Surrogate-model predictions for real and hypothetical materials (not simulated directly).

With an ML model of the study of adsorption in HSE06 (starting from r2SCAN's structures), we obtain for a (20-21)-oriented surface of BZr3N2 (P63/mmc) a DFT-HSE06 adsorption energy of atomic hydrogen of -1.2 eV. Calculations on the (110) surface of Ba5Ni3 (C2/m) with an ML model of the study of adsorption in HSE06 (starting from r2SCAN's structures) yield a DFT-HSE06 adsorption energy of atomic hydrogen of -0.7 eV. Calculations on a (001)-oriented surface of intermetallic La2CuAu (Amm2) with ML-RPBE yield a CO adsorption energy (RPBE) of -1.4 eV. With ML-DFT-r2SCAN, we obtain for a (10-1)-oriented surface of Ti6GaTe10P2Rh5 (P21/m) a F adsorption energy (r2SCAN) of -1.2 eV. With ML-RPBE, we obtain for a (001)-oriented surface of intermetallic Sc2Bi (C2/m) an adsorption energy of atomic nitrogen at the GGA-RPBE level of -2.2 eV. With ML-RPBE, we obtain for a (310)-oriented surface of intermetallic NiAl12 (Im-3) an adsorption energy of atomic hydrogen at the GGA-RPBE level of -0.1 eV. Calculations on a (101)-oriented surface of intermetallic Ti5Zn2In (I4/mmm) with ML-RPBE yield an adsorption energy of atomic carbon at the GGA-RPBE level of 0.5 eV. With ML-RPBE, we obtain for a (100)-oriented surface of Pd4Cu3Te (palladium copper telluride) (Pmma) an adsorption energy of atomic hydrogen at the GGA-RPBE level of -0.3 eV. With ML-DFT-r2SCAN, we obtain for a (0001)-oriented surface of U2ZrN3 (uranium zirconium nitride) (P-3m1) a F adsorption energy (r2SCAN) of -2.9 eV. Calculations on a (11-20)-oriented surface of DyIr3Si2 (dysprosium iridium silicide) (P6/mmm) with an ML model of the study of adsorption in HSE06+D4 (starting from r2SCAN's structures) yield a HSE06+D4 adsorption energy of sulfur of -2.6 eV. Calculations on a (10-1)-oriented surface of BaBi25FeUSe18S3 (P1) with an ML model of the study of adsorption in HSE06 (starting from r2SCAN's structures) yield a CH3 adsorption energy (HSE06) of 1.0 eV. With an ML model of the study of adsorption in HSE06 (starting from r2SCAN's structures), we obtain for a (110)-oriented surface of intermetallic La3Ga4Bi5Rh2 (P-4m2) an OH adsorption energy (HSE06) of -1.0 eV. Calculations on a (102)-oriented surface of intermetallic FeIr4Al5 (P4/mmm) with ML-RPBE yield an adsorption energy of atomic nitrogen at the GGA-RPBE level of -0.5 eV. With an ML model of the study of adsorption in HSE06+D4 (starting from r2SCAN's structures), we obtain for a (021)-oriented surface of intermetallic LiHgCd (Cmmm) a HSE06+D4 adsorption energy of hydrogen of 0.2 eV. With ML-DFT-r2SCAN, we obtain for a (001)-oriented surface of Pt8Ge5As3O8 (P1) an O adsorption energy (r2SCAN) of 1.6 eV. With ML-DFT-r2SCAN, we obtain for a (11-1)-oriented surface of Y3Rh7Si4 (yttrium rhodium silicide) (C2/m) a ΔE_H2O* (r2SCAN) of -1.0 eV. With ML-RPBE, we obtain for a (130)-oriented surface of Mg3SnP (magnesium tin phosphide) (Cmcm) an adsorption energy of atomic hydrogen at the GGA-RPBE level of -0.1 eV. Calculations on the (10-10) surface of Pd6Se (P-31c) with an ML model of the study of adsorption in HSE06+D4 (starting from r2SCAN's structures) yield an OH adsorption energy (HSE06+D4) of 0.5 eV. Calculations on a (101)-oriented surface of intermetallic Ho2NiIn (Cmcm) with ML-RPBE yield a CH3 adsorption energy (RPBE) of 0.3 eV. With ML-RPBE, we obtain for a (001)-oriented surface of Pr9NbC6N4 (Cm) an adsorption energy of atomic hydrogen at the GGA-RPBE level of -0.6 eV. Calculations on the (110) surface of ZrPd2As (Fm-3m) with ML-RPBE yield an adsorption energy of atomic nitrogen at the GGA-RPBE level of -0.7 eV. With ML-RPBE, we obtain for the (10-12) surface of Nb2Cu3Sb4 (P63/mmc) an adsorption energy of atomic hydrogen at the GGA-RPBE level of -0.2 eV. With ML-RPBE, we obtain for a (01-12)-oriented surface of RuPdO3 (ruthenium palladium oxide) (R-3) an adsorption energy of atomic nitrogen at the GGA-RPBE level of 1.1 eV. Calculations on the (110) surface of Pd4Ge3Te5 (Pca21) with ML-RPBE yield an adsorption energy of atomic sulfur at the GGA-RPBE level of 0.1 eV.